Neither calculated nor measured, every value below is a machine-learned model's estimate of what the named method would find. Some random noise has been added.

For one F atom in place of a host Si atom as a nearest neighbour of a single Hf interstitial in silicon, estimated HSE06 gives the neutral binding energy (referenced to the two isolated neutral defects, positive if pairing is favoured) as about 2.7 eV.
For reference, the estimated HSE06 cluster binding energy (isolated neutral vacancy and dopants minus the neutral cluster) for a dopant-vacancy complex of composition Bi3CV in silicon is 6.3 eV.
For a system consisting of a vacancy whose nearest neighbours include two Sn and two Mg in germanium, the estimated HSE06 cluster binding energy (isolated neutral vacancy and dopants minus the neutral cluster) is 4.1 eV.
Evaluating the defect-defect binding energy for interstitial Zn in the first coordination shell of an extra vanadium atom between lattice sites in germanium (remark: all defects neutral) with estimated HSE06 gives 1.1 eV.
The predicted total vacancy-dopant binding energy for a vacancy decorated with one B and two P on adjacent substitutional sites in Si (remark: all defects neutral), using estimated HSE06, is about 4.2 eV.
The pair binding energy for a single Fe atom replacing Ge next to Be substituting for Ge in germanium (remark: all defects neutral), according to estimated HSE06, is about 0.2 eV.
Note that the estimated HSE06 binding energy (drop in energy from two distant neutral defects to one neutral pair) for B at a site normally held by Ge in the first coordination shell of Sn at a site normally held by Ge in germanium is 0.25 eV.
For the first-neighbour pair formed by one Co atom in an interstitial position and an extra Na atom between lattice sites in silicon, the association energy (energy released on pairing, with all species neutral) expected from estimated HSE06 is about 1.3 eV.
The value we adopt for the estimated HSE06 binding energy (neutral pair relative to its separate neutral parts, positive if bound) of the Pd interstitial next to N substituting for Ge in Ge is about 1.6 eV.
The estimated HSE06 value of the pairing energy (isolated neutral defects minus neutral pair, positive if bound) for a substitutional Hf atom immediately neighbouring the O_i defect in silicon is about 1.25 eV.
We report the estimated HSE06 total neutral-cluster binding energy for a single N2In2V defect in silicon as about 7.83 eV.
Density functional theory with estimated HSE06 puts the neutral-pair binding energy (positive when the pair is more stable than its separate neutral parts) for the nearest-neighbour pair of the Al_Ge substitutional defect and interstitial F in SiGe, ordered as zinc blende (the real alloy is random) at about 1.6 eV.
The neutral-pair binding energy for Si (Fd-3m) with Ta occupying one Si site sitting right next to substitutional Zr, according to estimated HSE06, is 3.2 eV.
The predicted neutral-pair binding energy for substitutional Nb as a nearest neighbour of the Nb_Ge substitutional defect in Ge (Fd-3m), using estimated HSE06, is 0.7 eV.
The estimated HSE06 data give the binding energy (energy released when two neutral defects form a neutral pair) for silicon containing the Ti interstitial and Au at an interstitial site as nearest neighbours as about 1.3 eV.
Next is the defect in Si (Fd-3m) made by adding Ta at an interstitial site to a vacancy whose nearest neighbours include four Sn, where estimated HSE06 puts the interstitial binding energy (relative to the existing neutral cluster and a distant neutral interstitial, positive if bound) at 1.6 eV.
In this work, the binding energy (cost of moving the two defects far apart, all species neutral) for a pair of adjacent defects in Ge (Fd-3m) comprising substitutional Be on the Ge site and Al at a site normally held by Ge at the estimated HSE06 level is 0.3 eV.
